| Compound | Space group | Theory | Magnetization [T] |
|---|---|---|---|
| titanium vanadium nitride TiV<sub>2</sub>N<sub>3</sub> | Immm | ML-DFT-r2SCAN | 0.002 |
| gold vanadium oxide Au<sub>3</sub>V<sub>2</sub>O<sub>8</sub> | P-1 | ML-r2SCAN+U | 0.009 |